These calculated values have been blurred a little, so none is exact

Formula & Case & Method & Remark & Thermodynamic +1/0 level above the valence band [eV] \\
\hline
baddeleyite-type HfO2 & Al on the Hf sublattice as a nearest neighbour of Sr occupying one Hf site & approximate HSE06 & the host may rearrange around Al_Hf–Sr_Hf(+1); a lower state of Al_Hf–Sr_Hf(+1) may be missing; the host may rearrange around Al_Hf–Sr_Hf(0) & 0.8 \\